Estimates for ideal, clean interfaces

ML-r2SCAN+rVV10 predicts that a NiS (02-21) [R3m]/Nb2Se (001) [C2/m] stack has a work of separation of 1.28 J/m².
ML-r2SCAN+rVV10 predicts that a K (110) coating on M′-fergusonite-type YTaO4 (010) (remark: this method failed a lab check: a work of adhesion's change between two substrates) has a work of separation of 0.64 J/m².
ML-r2SCAN+rVV10 gives a ScGe2 (010) [Cmcm]/LiGa (111) [Fd-3m] stack a work of separation of 1.42 J/m².
ML-r2SCAN+rVV10 predicts that Cmcm Zr3AlN(021) on P63/mmc Ru(0001) has a work of separation of 4.82 J/m².
ML-r2SCAN+rVV10 predicts that I41md TaAs(001) on Cmcm TiSi2(001) has a work of separation of 3.82 J/m².
ML-r2SCAN+rVV10 gives a Ru4Si3 (001) [Pnma]/TiN (100) [Fm-3m] stack a work of separation of 2.2 J/m².
ML-r2SCAN+rVV10 predicts that Sr(111) on ZnWO4(010) (wolframite structure) (remark: this method failed a lab check: a work of adhesion's change between two substrates) has a work of separation of 1.63 J/m².
ML-r2SCAN+rVV10 predicts that a ZrPtGe (100) [Pnma]/HfS3 (001) [P21/m] stack (remark: this method failed a lab check: work of separation) has a work of separation of 2.84 J/m².
ML-r2SCAN+rVV10 gives P63/mmc NbSe2(0001) on Pnma Fe3C(110) a work of separation of 1.47 J/m².
ML-r2SCAN+rVV10 gives a Ni2B (211) [I4/mcm]/Ac (100) [Fm-3m] stack a work of separation of 3.17 J/m².
ML-r2SCAN+rVV10 predicts that a Fe (110) [Im-3m]/Ca (111) [Fm-3m] stack has a work of separation of 2.58 J/m².
ML-r2SCAN+rVV10 gives a Ca (111) [Fm-3m]/HfSiS (001) [P4/nmm] stack a work of separation of 1.27 J/m².
ML-r2SCAN+rVV10 predicts that R-3m PdCoO2(0001) on Fm-3m Cs2ZrCl6(110) (remark: this method failed a lab check: work of separation) has a work of separation of 0.77 J/m².
ML-r2SCAN+rVV10 gives a MgB2 (0001) [P6/mmm]/Hf3Ge2 (111) [P4/mbm] stack a work of separation of 4.72 J/m².
ML-r2SCAN+rVV10 gives a NiB (010) [Cmcm]/V2B3 (111) [Cmcm] stack a work of separation of 3.48 J/m².
ML-r2SCAN+rVV10 predicts that Fm-3m Th(110) on Pm-3m ThRh3(111) has a work of separation of 3.81 J/m².
ML-r2SCAN+rVV10 gives a Zr (0001) [P63/mmc]/LaPb3 (111) [Pm-3m] stack a work of separation of 2.31 J/m².
ML-r2SCAN+rVV10 gives an Au (111) coating on Co2Si-type Ni2Si (101) (remark: this method has passed no lab check, and failed one on pairs that react) a work of separation of 2.74 J/m².
ML-r2SCAN+rVV10 predicts that a Ti3InN (110) [Pm-3m]/Ir (110) [Fm-3m] stack has a work of separation of 6.15 J/m².
ML-r2SCAN+rVV10 gives a Co2FeSi (111) [Fm-3m]/ZrC (100) [Fm-3m] stack a work of separation of 3.74 J/m².
ML-r2SCAN+rVV10 gives a ThGe (100) [Fm-3m]/LaZn5 (11-21) [P6/mmm] stack a work of separation of 1.87 J/m².
ML-r2SCAN+rVV10 predicts that a Ti2O (0001) [P-3m1]/LaSn3 (111) [Pm-3m] stack has a work of separation of 2.84 J/m².
ML-r2SCAN+rVV10 gives a CuGaS2 (101) [I-42d]/Ba3As2O8 (01-12) [R-3m] stack a work of separation of 0.82 J/m².
ML-r2SCAN+rVV10 predicts that Al(001) on NaF(001) (rock salt structure) (remark: this method failed a lab check: a work of adhesion's change between two substrates) has a work of separation of 0.28 J/m².
ML-r2SCAN+rVV10 predicts that a Si (110) [Fd-3m]/KTaO3 (110) [Pm-3m] stack has a work of separation of 1.69 J/m².
ML-r2SCAN+rVV10 predicts that a Be (0001) coating on CoO-terminated delafossite-type PtCoO2 (01−11) (remark: this method has passed no lab check, and failed one on pairs that react) has a work of separation of 2.53 J/m².
ML-r2SCAN+rVV10 predicts that a ZrSiSe (001) [P4/nmm]/Ti2N (110) [P42/mnm] stack has a work of separation of 2.09 J/m².
ML-r2SCAN+rVV10 gives a TaAs2 (10-1) [C2/m]/CdCl2 (0001) [R-3m] stack (remark: this method failed a lab check: work of separation) a work of separation of 0.2 J/m².
ML-r2SCAN+rVV10 gives a PdGa (100) [P213]/YNi2 (100) [Fd-3m] stack a work of separation of 3.26 J/m².
ML-r2SCAN+rVV10 gives a Lu (10-10) [P63/mmc]/NiGe (101) [Pnma] stack a work of separation of 3.49 J/m².
ML-r2SCAN+rVV10 gives a PtSn (10-10) [P63/mmc]/VB2 (10-12) [P6/mmm] stack a work of separation of 2.48 J/m².
ML-r2SCAN+rVV10 gives a NbFeSb (110) [F-43m]/SiO2 (01-11) [P3221] stack a work of separation of 1.6 J/m².